1. K<sub>4</sub>SrAs<sub>2</sub> (space group R-3m, No. 166): ML-r²SCAN+rVV10 formation energy -0.68 eV per atom
2. a-La<sub>0.43</sub>Zr<sub>0.35</sub>Hf<sub>0.22</sub>O<sub>1.78</sub>: ML-r²SCAN+rVV10 (remark: a learned potential made the glass) density ρ 6.63 g/cm³
3. Al<sub>2</sub>GeSe<sub>4</sub> (space group Cccm, No. 66): ML-HSE estimated band-gap energy 2.29 eV
4. Ti<sub>7</sub>Te<sub>12</sub> (space group P-42m, No. 111): ML-HSE estimated band-gap energy 0.00 eV
5. (010)-oriented Ba<sub>2</sub>GeN surface (space group Pnma, No. 62): ML-r²SCAN work function φ 2.25 eV
6. In<sub>x</sub>Al<sub>1−x</sub>Sb (x = 0.375)–AlAs heterointerface, strained to Al<sub>0.25</sub>Ga<sub>0.75</sub>Sb (001): ML-HSE06 + spin-orbit coupling (remark: this method failed a lab check) valence band offset ΔE<sub>v</sub> (positive if lower in AlAs) 0.66 eV
7. KLaNiS3 (space group C2/m): ML-r²SCAN (remark: without LO-TO splitting) top zone-centre optical mode 340 1/cm
8. CaF<sub>2</sub> (111) with a Tl (0001) overlayer: ML-r²SCAN+rVV10 with HSE06 band edges Φ<sub>Bn</sub> 3.21 eV
9. KBPO<sub>4</sub>Br (space group Cc, No. 9): ML-r²SCAN compression modulus 38.6 GPa
10. ZrO<sub>2</sub>/crystalline OsC interface: ML-r²SCAN (remark: a learned potential made the glass; this method failed a lab check) effective metal work function 4.46 eV
11. (11-1)-oriented HgF<sub>3</sub> surface (space group C2/c, No. 15), from the bulk band edges: ML-HSE ionization potential 9.71 eV
12. Li<sub>6</sub>Sn<sub>2</sub>Pd<sub>3</sub>Se<sub>8</sub> (space group P2<sub>1</sub>/c, No. 14): ML-r²SCAN ε<sub>elec</sub> from r2SCAN 9.3
13. amorphous SiO<sub>2</sub>–HfO<sub>2</sub> dielectric stack incorporating a layer of La–W–O with cation fractions of 50% La and 50% W: ML-r²SCAN (remark: a learned potential made the glass; this method failed a lab check; the HfO2 is largely crystalline) threshold voltage shift -0.418 V
14. (10-1)-oriented Al<sub>2</sub>GeO<sub>5</sub> surface (space group C2/c, No. 15): an ML model of the study of adsorption in HSE06+D4 (starting from r²SCAN's structures) OH adsorption energy (HSE06+D4) 1.42 eV
15. NH<sub>4</sub>VP<sub>2</sub>O<sub>7</sub> (space group P2<sub>1</sub>/m, No. 11): ML-r²SCAN compression modulus 51.8 GPa
16. Zn dissolved in Co at 450 K: ML-r²SCAN intergranular segregation free energy -0.16 eV